hexagonal Hf (P63/mmc, No. 194), dilute Rh solute / ML-r²SCAN / heat of solution from its element: -0.2 eV
orthorhombic Mg2SiCN4 (Pna21, No. 33) / ML-r2SCAN, quasi-harmonic to first order / mean linear thermal expansion at 300 K by r2SCAN: 4 10⁻⁶/K
(1 1 0)-oriented orthorhombic Zn10Mn2Mg12Ca15 surface (Imm2, No. 44) / ML-r²SCAN / work function: 3.0 eV
barium fluoride (111) covered by lead(111) / ML-r2SCAN+rVV10 with HSE06 band edges / electron barrier: 3.4 eV
amorphous Si37Ta33Al30 oxide / ML-r²SCAN (remark: a learned potential made the glass) / static dielectric constant: 8
tetragonal PtPd6Ta (I4/mmm, No. 139) / ML-r²SCAN / estimated band gap: 0.0 eV
monoclinic ordered ZnTe0.5S0.5 (Cm, No. 8) / ML-r2SCAN+rVV10 / hole mass: 0.5 m_e
(0 0 1)-oriented orthorhombic FeMnOSe surface (Pnma, No. 62), from the bulk band edges / ML-r²SCAN / ionization potential: 4.9 eV
orthorhombic BiCdSrS2Br3 (Pnma, No. 62) / ML-r²SCAN (remark: without LO-TO splitting) / top optical phonon: 306 cm⁻¹
a-SiO2/(B,Mg)O_x/a-HfO2 (B:Mg = 50:50 in the interlayer) / ML-r²SCAN (remark: a learned potential made the glass; this method failed a lab check; the HfO2 is largely crystalline) / threshold shift: -0.28 V
monoclinic IrGaCl6 (C2, No. 5) / ML-r2SCAN+rVV10 / mean electron mass: 3 electron masses
PbMgO3 (R3c), Mg vacancy, in the growth that favours it most / ML-r2SCAN with HSE06 band edges (remark: further charges may be stable) / formation energy with Fermi level in mid gap: 3.8 eV